Compound, Space group, Theory, Remark, Highest phonon wavenumber at q = 0 (without LO–TO splitting) [cm-1]
SrMn2Bi2O8, R-3, ML-r²SCAN+U, without LO-TO splitting, 687
Tm2Te6Pd2SeS, P2_12_12_1, ML-r²SCAN+rVV10, without LO-TO splitting, 297